ML estimates for known or invented materials (not simulated directly)

[ML-r²SCAN] Li12Mg3Hf2Ti7N18 (#8): formation energy = -1.35 eV atom⁻¹
[ML-r2SCAN+rVV10] CoAl(110) on a Re-ended ReB2(0001) substrate (remark: this method failed a lab check): work of separation (WoS) = 4.78 J m-2
[ML-r2SCAN with HSE06 band edges] Zn3CdSe4 (I-42m), interstitial Zn, in the growth that favours it most (remark: further charges may be stable): E_form (EF at midgap) = 1.37 eV
[ML-r2SCAN+rVV10] amorphous Se0.46Ge0.28Sb0.26 (remark: a learned potential made the glass): mass density ρm = 5.09 g/cm³